Estimated by a model fitted to DFT

ML-predicted r2SCAN+rVV10 predicts that MgCl2(0001) with a Ti2N(110) overlayer (remark: this method failed a lab check: work of separation) has a work of separation of 0.46 J/m².

ML-predicted r2SCAN+rVV10 predicts that Tm(0001) with a Nb2B3(010) overlayer has a work of separation of 3.53 J/m².